Estimates for ideal, clean interfaces

film of Fe(110) on BaF2(110)
functional: ML-predicted r²SCAN+rVV10
remark: this method failed a lab check: a work of adhesion's change between two substrates
ideal work of separation (W_sep): 0.51 J m⁻²

P-3m1 CaZn2P2(10-11) on P-3m1 Nd2O3(0001)
functional: ML-predicted r²SCAN+rVV10
separation work: 0.79 J m⁻²